Estimates for ideal, clean interfaces

Pm-3m Ni3Ge(100) on Fd-3m MgIn2S4(100) | ML-estimated r2SCAN+rVV10 (remark: this method failed a lab check: work of separation) | interface separation energy 2.6 J/m^2
Pm-3m Pd3Sn(111) on P41212 Ti5Si4(001) | ML-estimated r2SCAN+rVV10 | interface separation energy 3.3 J/m^2
P3121 germanium dioxide (10-11) deposited on Fm-3m hafnium oxide (110) | ML-estimated r2SCAN+rVV10 | interface separation energy 2.17 J/m^2
Fm-3m potassium hexachloroplatinate (111) deposited on I41/amd scandium vanadate (100) | ML-estimated r2SCAN+rVV10 | interface separation energy 0.46 J/m^2
Cmcm SrSn(001) on Cmcm NiB(110) | ML-estimated r2SCAN+rVV10 | interface separation energy 1.86 J/m^2
Fm-3m potassium bromide (100) deposited on P-1 HZO(110) [baddeleyite (110)] | ML-estimated r2SCAN+rVV10 | interface separation energy 0.58 J/m^2
R-3 La4Ti3O12(0001) deposited on C2/c SrGa4O7(100) | ML-estimated r2SCAN+rVV10 | interface separation energy 2.22 J/m^2
P63/mcm Zr5Al3C(10-10) deposited on Pm-3m nickel monoaluminide (110) | ML-estimated r2SCAN+rVV10 | interface separation energy 3.25 J/m^2
P2/c indium tantalate (010) deposited on P-3m1 calcium magnesium nitride (10-11) | ML-estimated r2SCAN+rVV10 | interface separation energy 1.32 J/m^2
CuAu(101) on V-terminated trivanadium silicide (001) | ML-estimated r2SCAN+rVV10 (remark: this method has passed no lab check, and failed one on pairs that react) | work of interfacial separation per unit area 3.15 J/m^2
Pm-3m Ni3Ge(110) on P213 FeSi(110) | ML-estimated r2SCAN+rVV10 (remark: this method failed a lab check: work of separation) | interface separation energy 4.59 J/m^2
I4/mmm indium(001) deposited on Cmcm YGe3(010) | ML-estimated r2SCAN+rVV10 | interface separation energy 1.63 J/m^2
Fm-3m Al(110) on Fd-3m ZrW2(100) | ML-estimated r2SCAN+rVV10 | interface separation energy 4.53 J/m^2
Fm-3m aluminum(110) deposited on Cmcm BaCu4S3(010) | ML-estimated r2SCAN+rVV10 (remark: this method failed a lab check: work of separation) | interface separation energy 0.69 J/m^2
P63/mmc Ta3AlC2(0001) deposited on I4/mmm tungsten disilicide (001) | ML-estimated r2SCAN+rVV10 | interface separation energy 4.7 J/m^2
P63/mmc tungsten diboride (0001) deposited on F-43m zinc selenide (111)B | ML-estimated r2SCAN+rVV10 (remark: this method failed a lab check: work of separation) | interface separation energy 2.94 J/m^2